Surrogate-model predictions

* HfO2 (Pca21), F on O's site next to Lu on Hf's site: ML-estimated HSE (remark: shallow levels aren't counted) (+1/0) thermodynamic transition level above the valence band edge 0.4 eV
* 4H-carborundum, Bi–vacancy complex (Bi<sub>Si</sub>–V<sub>C</sub>): ML-HSE (remark: shallow levels aren't counted) (+2/+1) thermodynamic transition level above the valence band edge 0.77 eV
* theta-aluminum(III) oxide, B–Sb complex (B<sub>Al</sub>–Sb<sub>Al</sub>): surrogate HSE pairing energy (energy released on pairing) for neutral defects 0.57 eV